Zr3MgC (space group Cmcm), (130) surface by an ML model of the study of adsorption in HSE06 (starting from r2SCAN's structures) → E_ads of OH (HSE06) -2.52 eV
MgAl2O4 (space group P63), O vacancy, in the growth that favours it most by ML-r2SCAN with HSE06 band edges (remark: further charges may be stable) → E_form (EF at midgap) 0.95 eV
ordered Hg0.25Zn0.75Se (space group Pmn21), N_Se defect by an ML model of the study of a defect (r2SCAN+rVV10, against HSE06's band edges) (remark: further charges may be stable) → mid-gap defect formation energy in the most favourable chemical-potential limit 3.12 eV
a-HfO2-MgO-SiO2-La2O3 (molar ratio 76.5:14.3:7.1:2) by ML-r2SCAN+rVV10 (remark: a learned potential made the glass) → dens. 8.26 g/cm^3